Surrogate-model predictions

With ML-r2SCAN meta-GGA, we obtain for Ti_i migration in monoclinic HfO2 (hafnium oxide) [P2_1/c] (monoclinic, charge state +3) a migration barrier of 2.61 eV.

With ML-predicted HSE06 hybrid DFT, we obtain for an O dopant on a N site paired with a Ta dopant on a B site (ON–TaB) in hexagonal boron nitride a pair binding energy for (O_N–Ta_B)[+3] from O_N[+1] + Ta_B[+2] (positive means attraction) of -1.56 eV.

Calculations on migration of the As_O–V_O pair in monoclinic ZrO2 (zirconia) [P2_1/c] (monoclinic, charge state -1) with ML-predicted r2SCAN meta-GGA yield a migration barrier of 2.97 eV.

Calculations on a C dopant on an O site paired with the N interstitial (C_O–N_i) in low quartz (silica) with ML-predicted HSE06 hybrid DFT yield a pair binding energy for (C_O–N_i)[-3] from C_O[-2] + N_i[-1] (positive means attraction) of -0.86 eV.